compound; functional; remark; work of separation [J m-2]
HfNbS4 in bilayer form; ML-r²SCAN+rVV10; this method failed a lab check; 0.325
VMn2Te3 in bilayer form; ML-r²SCAN+rVV10; this method failed a lab check; 0.325
bilayer YS3; ML-r²SCAN+rVV10; this method failed a lab check; 0.328
bilayer CdGaSe3; ML-r²SCAN+rVV10; this method failed a lab check; 0.280
TaFeTe4 in bilayer form; ML-r²SCAN+rVV10; this method failed a lab check; 0.360
bilayer black phosphorus; ML-r²SCAN+rVV10; this method failed a lab check; 0.374
bilayer CoS; ML-r²SCAN+rVV10; this method failed a lab check; 0.412
FeCoTe4 in bilayer form; ML-r²SCAN+rVV10; this method failed a lab check; 0.566
NiTe in bilayer form; ML-r²SCAN+rVV10; this method failed a lab check; 0.607
bilayer CdBr2 (group 166); ML-r²SCAN+rVV10; this method failed a lab check; 0.185
1T-AuSe2 homobilayer; ML-r²SCAN+rVV10; this method failed a lab check; 0.354
PtTeS in bilayer form; ML-r²SCAN+rVV10; this method failed a lab check; 0.359